Estimated by a model fitted to DFT

α-quartz SiO2 (P3221), vacancy on the Si sublattice adjacent to Al occupying one Si site
functional: surrogate HSE06
complex binding energy, Al_Si(-1) + v_Si(-2) → Al_Si–v_Si(-3): -0.62 eV

In0.5Ga0.5As, with In and Ga in alternate (001) planes (the real alloy is mostly random), H_i-Li_i pair
functional: ML-HSE06
energy gain upon H_i(+1) + Li_i(+1) → H_i–Li_i(+2): -0.23 eV